Machine-learning estimates, not calculations

bulk 2H-WSe2, Cl_Se substitution next to substitutional Li on the W sublattice by estimated HSE06 → binding energy for Cl_Se(+1) + Li_W(-1) → Cl_Se–Li_W(0) 1.69 eV
monoclinic HfO2, Zr_Hf substitutional defect and the H interstitial on neighbouring sites by estimated HSE06 → binding energy of the neutral pair 0.21 eV